Surrogate-model predictions

m-HfO2, Ti on the Hf sublattice and a single Be atom replacing Hf side by side
functional: ML-HSE06
remark: shallow levels aren't counted
thermodynamic +2/+1 level above the valence band: 0.31 eV

4H-SiC, nearest-neighbor pair of substitutional Pd on the Si sublattice and a P_Si substitution
functional: ML-predicted HSE06
remark: shallow levels aren't counted
0/-1 thermodynamic level (from VBM): 1.98 eV

wurtzite AlN, Zr substituting for Al and the Mo-on-Al substitution side by side
functional: ML-HSE06
remark: shallow levels aren't counted
transition level above valence band (+3/+2): 1.32 eV

monoclinic ZrO2, nearest-neighbor pair of a vacant Zr site and As in place of one Zr atom
functional: surrogate HSE06
remark: shallow levels aren't counted
transition level for -3/-5 relative to the VBM: 3.95 eV

rutile GeO2 [P42/mnm], nitrogen on the oxygen site next to tin at a germanium site
functional: surrogate HSE06
remark: shallow levels aren't counted
transition level above valence band (0/-1): 2.17 eV

α-Al2O3, first-neighbour pair formed by the Ag-on-Al substitution and substitutional C on the Al site
functional: ML-HSE06
remark: shallow levels aren't counted
energy of the +2/+1 transition above the valence band top: 0.44 eV

InGaZnO4 [P2/m], La on the Ga site beside Ca replacing a Ga atom, an ordered alloy
functional: ML-HSE06
remark: shallow levels aren't counted
0/-1 charge-state transition energy above the VBM: 0.74 eV

wurtzite GaN, Al_Ga-Re_Ga complex
functional: ML-predicted HSE06
remark: shallow levels aren't counted
(+2/+1) level measured from the valence band maximum: 1.58 eV

β-Ga2O3 [C2/m], interstitial Ga paired with an O atom at an interstitial site
functional: ML-estimated HSE06
remark: shallow levels aren't counted
thermodynamic charge transition level (+3/+1) from the valence band: 1.72 eV

c-In2O3, nearest-neighbor pair of Ti in place of one In atom and an Ag_In substitution
functional: ML-predicted HSE06
remark: shallow levels aren't counted
location of ε(+1/0) above the valence band edge: 0.81 eV

zinc-blende GaAs, Mg_Ga-Ta_Ga complex
functional: ML-predicted HSE06
remark: shallow levels aren't counted
+1/0 level relative to the VBM: 0.87 eV

α-quartz SiO2 [P3221], Be substituting for Si and one Cu atom in an interstitial position side by side
functional: surrogate HSE06
remark: shallow levels aren't counted
(+1/0) level measured from the valence band maximum: 2.24 eV